Machine-learning estimates, not calculations

* HfRu (111) [Pm-3m]/Ti2InN (0001) [P6_3/mmc] stack: surrogate r2SCAN+rVV10 W_sep 4.72 J m-2
* Na (110)/VC (110) interface: surrogate r2SCAN+rVV10 (remark: this method has passed no lab check, and failed one on pairs that react) W_sep 1.82 J m-2
* HoRh (111) [Pm-3m]/InSb (111)B [F-43m] stack: surrogate r2SCAN+rVV10 (remark: this method failed a lab check: work of separation) W_sep 2.68 J m-2
* CrN (100) [Fm-3m]/TaBO4 (100) [I4_1/amd] stack: surrogate r2SCAN+rVV10 W_sep 1.69 J m-2